Machine-learning estimates, not calculations

Within ML-DFT-HSE06, Sc on the Al site adjacent to an O vacancy defect in θ-Al2O3 (remark: shallow levels aren't counted) is found to have a (2+/0) level relative to the valence band maximum of 3.24 eV.
Ca on the In site adjacent to Fe on the In site in bixbyite In2O3 was studied in ML-predicted DFT-HSE06, where its association energy (neutral pair from neutral constituents, positive = bound) equals 0.61 eV.